Estimates, from a fitted model

# ML-estimated high-frequency dielectric constant; ML-estimated enthalpy of formation ΔH_f [eV/atom]; ML-estimated melting temperature T_m [K]; ML-estimated band gap [electronvolts]
Al2FeS4 = 5.9 -1.15 1500 1.93
Sn5Bi4Se11 = 24.5 -0.41 940 0.45
TlAlS2 = 6.0 -1.02 1100 2.74
Fe2Ce2O7 = 6.4 -2.82 1900 1.91
LiNbSnS5 = 7.8 -0.92 1100 1.39
Ti0.82Nb0.18O2 = 6.6 -3.19 2000 1.67
CoI3 = 6.2 -0.26 560 1.85
Ag0.9Li0.1Br = 4.38 -0.60 690 2.46
Sr2Mg2Fe12O22 = 4.83 -2.04 1600 1.98
RbTm2ScMo2O11 = 3.74 -2.95 1700 3.30
MgSnP2 = 7.9 -0.42 1200 1.92
Gd2HoCoO6 = 4.65 -3.23 2200 2.56
Ba0.75Sr0.25F2 = 2.13 -4.19 1600 10.29
Al2Si2O7 = 2.64 -3.27 1800 8.30
As1.95Ge0.05S3 = 6.9 -0.18 610 2.39
CsTlF4 = 2.29 -2.33 850 4.68
Zr0.94Ti0.06O2 = 4.90 -3.75 2500 4.56
TlAsH2O4 = 3.13 -1.18 610 4.15
R3m NSb = 11.2 0.19 1100 1.32
Ca2TiO4 = 4.36 -3.43 2100 3.87
Tb2YPO7 = 3.52 -3.65 2200 6.03
SrAs2S4 = 6.1 -0.81 880 2.32
Sc2Se3 = 8.1 -1.91 1800 1.52
KNbSiO5 = 3.50 -2.89 1600 3.92